Neural-network predictions for possibly hypothetical materials:

At the ML-r2SCAN level, Cu5Co5La2 (space group Pmmm) shows a formation enthalpy with spin-orbit coupling of -0.05 eV atom⁻¹.